Machine-learning estimates, not calculations

* monoclinic ZrO2, interstitial Fe next to interstitial H: surrogate HSE06 fixed-charge binding energy (q = +2) -0.1 eV
* monoclinic HfO2 (P21/c), single Li interstitial as a nearest neighbour of one Li atom in an interstitial position: ML-HSE06 binding energy (positive if they attract) (Fermi level at the host's own trapped hole's level) -0.1 eV
* wurtzite AlN, As on the N site paired with an extra, interstitial N atom: ML-HSE06 (remark: shallow levels aren't counted) 0/-1 level relative to the VBM 3 eV
* zinc-blende SiC, Mg_C-N_C complex: surrogate HSE06 binding energy in the neutral charge state 1.94 eV